crystal; symmetry; case; theory; remark; result
Sc2Ga7Pt5Rh4; Cmce, #64; -; ML-DFT-r2SCAN; -; plasma frequency 3.28 eV
C28H26N4O6; P-1, #2; -; ML-r2SCAN+rVV10; -; formation energy -0.18 eV per atom
La3Mg10ZrZn7; Cmm2, #35; -; ML-DFT-r2SCAN; -; shear modulus 30.7 GPa
amorphous (SnO2)0.71(La2O3)0.181(P2O5)0.11; -; -; ML-DFT-r2SCAN; a learned potential made the glass; static dielectric constant 15.1
C12H11HgI2S3O2; P-1; -; ML-r2SCAN+rVV10; -; formation energy -0.11 eV per atom
Hf; P63/mmc; dilute Zn solute; ML-DFT-r2SCAN; -; heat of solution from its element 0.03 eV
GaAs0.125P0.875/AlP heterojunction, coherently strained to (001)-oriented GaAs0.5P0.5; -; -; ML-HSE06+SOC; this method failed a lab check; hole barrier from the first layer into the second 0.69 eV
Co3RuTe2; P21/m, #11; -; ML-DFT-r2SCAN; -; formation energy 0.06 eV per atom
Mn3Cr3Te2O16; P1; -; ML-r2SCAN+U; -; shear modulus 78 GPa
Ge2WO7; P-1, #2; -; ML-GW (G₀W₀@r2SCAN); -; estimated band gap 4.53 eV
Zr2IrC; P21/m, #11; -; ML-DFT-r2SCAN; -; formation energy -0.86 eV per atom
Ca2PaN3; Cmcm, #63; V_{N}⁰, N-rich; ML-DFT-r2SCAN; -; formation energy 3.38 eV
amorphous Al0.9Nd0.1O1.09N0.27 on monolayer WS2; -; -; ML-r2SCAN with hybrid band edges; "a learned potential made the glass; this method failed a lab check; 4f levels left out"; electron barrier 2.01 eV
In3Bi/a-Al2O3 interface; -; -; ML-DFT-r2SCAN; "a learned potential made the glass; this method failed a lab check"; effective work function 4.00 eV
La4Ti5Ni4O22; C2/m; (131) surface, from the bulk band edges; ML-r2SCAN+U; -; ionization energy 5.98 eV
AlGeBi; R-3m, #166; -; ML-r2SCAN+rVV10; -; bulk modulus 46.7 GPa